Estimates, from a fitted model

For each compound: ML-estimated E_g [eV]; ML-estimated formation enthalpy [eV/at.]; ML-estimated Debye temperature Θ_D [kelvin]; ML-estimated shear modulus [GPa]
Ba<sub>0.06</sub>Sr<sub>1.94</sub>YNbO<sub>6</sub>, 3.94 -3.41 468 74
Pr0.6Nd0.4BrO (P4/nmm), 4.48 -3.26 258 32.3
LaMoN<sub>3</sub>, 1.08 -1.05 432 74
RbGdZnSe3, 2.85 -1.60 186 16.4
Sr2Ca2B4O10, 6.26 -3.13 460 39.3
Rb<sub>14</sub>MgMn<sub>2</sub>Te<sub>10</sub>, 2.52 -1.13 132 7.3
Cs<sub>2</sub>Hg<sub>3</sub>O<sub>4</sub>, 2.69 -0.90 133 12.1
NiAg(PS<sub>3</sub>)<sub>2</sub>, 1.53 -0.35 209 14.4